Q: What does ML-r²SCAN+rVV10 give for the Ba_Ga–Ga_Ba double antisite in Ba<sub>2</sub>GaFeSe<sub>5</sub> (P-43m) (charge: 0)?
A: The energy required to interchange two atoms on nearby lattice sites is 3.32 eV.

Q: What does ML-r²SCAN give for V and Zn on each other's sites in V2Rh3Zn (P4/mmm) (charge: 0)?
A: The energy required to interchange two atoms on nearby lattice sites is 0.29 eV.